Machine-learning estimates for possibly hypothetical materials

## monoclinic SrTl₂F₈ (space group C2/m)
ML-DFT (r2SCAN) results
ε_inf: 2.82

## LuFeO3 (space group Pnma)
ML-DFT (r2SCAN) results
ε_inf: 5.73

## monoclinic CrVAsO₆ (space group C2/c)
ML-hybrid DFT (HSE06) results
ε_inf: 5.61

## rhombohedral CsZr₂(AsO₄)₃ (space group R3̄c)
ML-hybrid DFT (HSE06) results
ε_inf: 2.90

## monoclinic AlCrSe₃ (space group P2₁/m)
ML-DFT (r2SCAN) results
r2SCAN electronic dielectric constant: 7.54

## orthorhombic Cd₂SnGeN₄ (space group Pmn2₁)
ML-DFT (r2SCAN) results
ε_inf: 7.34

## rhombohedral Sr₂CaTeO₆ (space group R3̄)
ML-HSE06, on the structure from r2SCAN+U results
ε_inf: 3.29

## tetragonal GdCuOTe (space group P4/nmm)
ML-hybrid DFT (HSE06) results
ε_inf: 7.47

## monoclinic Sr₂La₂Ge₂O₉ (space group P2₁/c)
ML-DFT (r2SCAN) results
ε_inf: 3.48

## monoclinic Ce₄PuAs₁₂S₂₂ (space group P2/m)
ML-hybrid DFT (HSE06) results
ε_inf: 7.70

## triclinic MnGa₂TeS₃ (space group P1)
ML-r2SCAN+rVV10 and PBEsol+U results
ε_inf: 6.85

## Ge2SeO (space group Pmc21)
ML-r2SCAN and r2SCAN+rVV10 results
ε_inf: 8.8

## monoclinic K₂PdH₂F₈ (space group P2₁/c)
ML-hybrid DFT (HSE06) results
ε_inf: 2.12

## orthorhombic Sr₃V₃Sb₂O₁₄ (space group I2₁2₁2₁)
ML-hybrid DFT (HSE06) results
ε_inf: 3.89

## Cu2Pa2O7 (space group Cc)
ML-DFT (r2SCAN) results
ε_inf: 5.78

## orthorhombic BiCuAuS₃ (space group P2₁2₁2₁)
ML-DFT (r2SCAN) results
ε_inf: 12.3

## MoCa2O4 (space group Imma)
ML-DFT (r2SCAN) results
r2SCAN electronic dielectric constant: 4.45

## orthorhombic Cs₂CdF₄ (space group Pnma)
ML-DFT (r2SCAN) results
ε_inf: 2.30

## tetragonal AlRuWO₆ (space group P4₂nm)
ML-hybrid DFT (HSE06) results
ε_inf: 6.29

## monoclinic IrWSe₄ (space group Cm)
ML-r2SCAN and r2SCAN+rVV10 results
ε_inf: 12.7

## hexagonal Sr₃Co(ON)₃ (space group P6₃/m)
ML-DFT (r2SCAN) results
ε_inf: 4.59

## monoclinic Na₆Ge₂Au₆Se₃S₅ (space group Cc)
ML-DFT (r2SCAN) results
r2SCAN electronic dielectric constant: 5.76

## BPH14C3NF5 (space group Cc)
ML-hybrid DFT (HSE06) results
ε_inf: 2.06

## Ca3Ag2Te4 (space group C2/m)
ML-hybrid DFT (HSE06) results
ε_inf: 7.14

## monoclinic C₁₅H₁₅ClO₆ (space group P2₁)
ML-DFT (r2SCAN) results
r2SCAN electronic dielectric constant: 2.72

## La3V2Bi3O14 (space group P-1)
ML-DFT (r2SCAN) results
r2SCAN electronic dielectric constant: 4.47

## Cu2MgSiTeS3 (space group Cm)
ML-r2SCAN and PBEsol+U results
ε_inf: 7.45

## orthorhombic C₄H₄O₃N₂ (space group P2₁2₁2₁)
ML-hybrid DFT (HSE06) results
ε_inf: 2.67

## tetragonal Ca₃GaN₃ (space group P4/mmm)
ML-hybrid DFT (HSE06) results
ε_inf: 5.39

## KTmS2 (space group P63/mmc)
ML-hybrid DFT (HSE06) results
ε_inf: 4.36

## Ca2BeSi2O7 (space group P-1)
ML-DFT (r2SCAN) results
r2SCAN electronic dielectric constant: 2.85

## tetragonal Hf₃BN₅ (space group P4/mmm)
ML-hybrid DFT (HSE06) results
ε_inf: 7.04